Surrogate-model predictions

With surrogate r2SCAN+rVV10, we obtain for a tetragonal AgLaOS(001)/cubic NdPdBi(110) stack a work of separation (WoS) of 1.57 J m-2.

With surrogate r2SCAN+rVV10, we obtain for a hexagonal TaS2(0001)/orthorhombic YGe(010) stack a work of separation (WoS) of 2.29 J m-2.

Calculations on an orthorhombic Pd7Se4(010)/cubic YAg(100) stack with surrogate r2SCAN+rVV10 yield a work of separation (WoS) of 3.81 J m-2.

With surrogate r2SCAN+rVV10, we obtain for a hexagonal ScTe(10-13)/tetragonal Pt2Si(101) stack a work of separation (WoS) of 2.69 J m-2.

Calculations on an orthorhombic NiSi(111)/rhombohedral RbSmS2(10-14) stack with surrogate r2SCAN+rVV10 (remark: this method failed a lab check: work of separation) yield a work of separation (WoS) of 1.22 J m-2.

Calculations on Fm-3m Ni(110) on I41/amd ScPO4(100) with surrogate r2SCAN+rVV10 (remark: this method failed a lab check: work of separation) yield a work of separation (WoS) of 0.95 J m-2.

Calculations on the Pt(001)–CaF2(110) interface with surrogate r2SCAN+rVV10 (remark: this method failed a lab check: a work of adhesion's change between two substrates) yield an interfacial cleavage energy of 0.59 J m-2.

With surrogate r2SCAN+rVV10, we obtain for V(110) on SiO2(100) (rutile structure) (remark: this method failed a lab check: a work of adhesion's change between two substrates) an interfacial cleavage energy of 1.69 J m-2.

With surrogate r2SCAN+rVV10, we obtain for a hexagonal La10Si8O3(10-10)/TaN(10-10) (P-62m) stack a work of separation (WoS) of 2.83 J m-2.

With surrogate r2SCAN+rVV10, we obtain for a cubic Sc3InN(110)/hexagonal Tb(10-11) stack a work of separation (WoS) of 2.19 J m-2.

Calculations on a monoclinic CuAl(10-1)/tetragonal PrOCl(001) stack with surrogate r2SCAN+rVV10 (remark: this method failed a lab check: work of separation) yield a work of separation (WoS) of 0.45 J m-2.

With surrogate r2SCAN+rVV10, we obtain for a hexagonal Ru(0001)/tetragonal Ta2B(211) stack a work of separation (WoS) of 5.72 J m-2.

Calculations on F-43m AlAs(110) on Fm-3m K2SnCl6(110) with surrogate r2SCAN+rVV10 yield a work of separation (WoS) of 0.33 J m-2.

Calculations on a hexagonal Ru(0001)/orthorhombic Ag2BaSnS4(010) stack with surrogate r2SCAN+rVV10 (remark: this method failed a lab check: work of separation) yield a work of separation (WoS) of 2.18 J m-2.

Calculations on a cubic VTc(100)/cubic MgO(100) stack with surrogate r2SCAN+rVV10 (remark: this method failed a lab check: work of separation) yield a work of separation (WoS) of 2.83 J m-2.

Calculations on P21/c MoO2(10-1) on R-3m B6O(0001) with surrogate r2SCAN+rVV10 (remark: this method failed a lab check: work of separation) yield a work of separation (WoS) of 4.07 J m-2.

With surrogate r2SCAN+rVV10, we obtain for a hexagonal NiAs(10-10)/trigonal MgI2(0001) stack (remark: this method failed a lab check: work of separation) a work of separation (WoS) of 0.22 J m-2.

With surrogate r2SCAN+rVV10, we obtain for a rhombohedral Bi(01-12)/hexagonal Ti3Al(0001) stack a work of separation (WoS) of 2.44 J m-2.

With surrogate r2SCAN+rVV10, we obtain for R-3m PtCoO2(0001) on P63/mmc Cr2AlC(0001) a work of separation (WoS) of 7.48 J m-2.

With surrogate r2SCAN+rVV10, we obtain for Pm-3m ScAl3(110) on R-3 BaSnF6(11-20) (remark: this method failed a lab check: work of separation) a work of separation (WoS) of 1.25 J m-2.

With surrogate r2SCAN+rVV10, we obtain for a rhombohedral BiI3(0001)/trigonal CaI2(0001) stack a work of separation (WoS) of 0.18 J m-2.

With surrogate r2SCAN+rVV10, we obtain for a cubic Ir3Ge7(110)/cubic YZn(110) stack a work of separation (WoS) of 2.93 J m-2.

With surrogate r2SCAN+rVV10, we obtain for an orthorhombic Bi2TeO6(010)/orthorhombic BiGaO3(001) stack a work of separation (WoS) of 1.7 J m-2.

Calculations on a cubic Nb3Ge(100)/trigonal SrSb2O6(10-12) stack with surrogate r2SCAN+rVV10 (remark: this method failed a lab check: work of separation) yield a work of separation (WoS) of 3.58 J m-2.

Calculations on Fd-3m YNi2(100) on P63/mmc NiSb(10-10) with surrogate r2SCAN+rVV10 yield a work of separation (WoS) of 2.61 J m-2.

With surrogate r2SCAN+rVV10, we obtain for a cubic KCl(110)/cubic SrO(100) stack a work of separation (WoS) of 0.4 J m-2.

With surrogate r2SCAN+rVV10, we obtain for a cubic ScSb(100)/cubic CsBr(110) stack (remark: this method failed a lab check: work of separation) a work of separation (WoS) of 0.37 J m-2.

With surrogate r2SCAN+rVV10, we obtain for Im-3m Mo(111) on P213 FeSi(110) (remark: this method failed a lab check: work of separation) a work of separation (WoS) of 4.42 J m-2.

Calculations on a trigonal SrMg2N2(0001)/monoclinic MnPS3(001) stack with surrogate r2SCAN+rVV10 yield a work of separation (WoS) of 0.62 J m-2.

With surrogate r2SCAN+rVV10, we obtain for a cubic CuAu3(100)/cubic VIr3(111) stack a work of separation (WoS) of 3.78 J m-2.

Calculations on a cubic NiSi2(110)/orthorhombic SrTa2O6(001) stack with surrogate r2SCAN+rVV10 (remark: this method failed a lab check: work of separation) yield a work of separation (WoS) of 1.19 J m-2.

With surrogate r2SCAN+rVV10, we obtain for Pnma Ni2Si(100) on Cmmm Ta5B6(010) a work of separation (WoS) of 5.07 J m-2.